Predictions of a model fitted to DFT for real and hypothetical materials.

* Si/Ge/Al-doped HfO2 glass (10 cation % Si, 7 cation % Ge and 4 cation % Al): ML-r2SCAN with HSE06's shift (remark: a learned potential made the glass; this method failed a lab check) estimated Tauc gap 5.52 eV
* cubic Ar(111) covered by cubic Nb3Pt(100), fit 4: ML-r2SCAN+rVV10 with HSE06 band edges (remark: this method failed a lab check) ΦBn 2.94 eV